| crystal | space group | case | functional | result |
|---|---|---|---|---|
| BaSe | R3m, rhombohedral | (11-20) slab | ML-RPBE | adsorption energy of C by RPBE 4.80 eV |
| Zn₅Bi₈ | P2/m, monoclinic | (010) slab | ML-DFT-r2SCAN | adsorption energy of O by r2SCAN 0.61 eV |
| V6GaSi | Pm-3 | (100) surface | ML-RPBE | adsorption energy of O by RPBE -2.50 eV |
| Ca₃LaPt₂Rh₂ | P2₁/m, monoclinic | (10-2) slab | ML-DFT-r2SCAN | adsorption energy of F by r2SCAN -2.60 eV |
| Co2TaSi | Fm-3m | (110) surface | an ML model of the study of adsorption in HSE06 (starting from r2SCAN+rVV10's structures) | adsorption energy of O by HSE06 -1.90 eV |
| CoCu3Ga6 | Pbcn | (111) surface | ML-RPBE | adsorption energy of HCOO by RPBE -1.23 eV |
| ScCrP₂Te₆ | R-3, rhombohedral | (0001) slab | ML-RPBE | adsorption energy of H by RPBE 0.82 eV |
| ScIr₃ | Pm-3m, cubic | (210) slab | ML-DFT-r2SCAN | adsorption energy of CO by r2SCAN -2.67 eV |
| HfPd₆N | P4/mmm, tetragonal | (001) slab | ML-RPBE | adsorption energy of S by RPBE -1.45 eV |
| CeSn2Al2 | I4/mmm | (112) surface | ML-RPBE | adsorption energy of CO by RPBE -0.61 eV |
| LiPd₃B | P-62m, hexagonal | (20-21) slab | ML-DFT-r2SCAN | adsorption energy of NH3 by r2SCAN -1.06 eV |
| Cr₂S | Pbcm, orthorhombic | (001) slab | an ML model of the study of adsorption in HSE06+D4 (starting from r2SCAN's structures) | adsorption energy of N by HSE06+D4 -1.22 eV |
| Mg2Pd3P | R-3m | (11-20) surface | ML-RPBE | adsorption energy of N by RPBE 0.64 eV |
| Ba₂LaCu₂ | Immm, orthorhombic | (051) slab | ML-RPBE | adsorption energy of CO by RPBE -1.55 eV |
| Mg₂CdO₃ | P-3m1, trigonal | (10-13) slab | ML-DFT-r2SCAN | adsorption energy of CO by r2SCAN -0.73 eV |
| Ra2MgUO6 | Fm-3m | (110) surface | ML-DFT-r2SCAN | adsorption energy of H by r2SCAN -0.71 eV |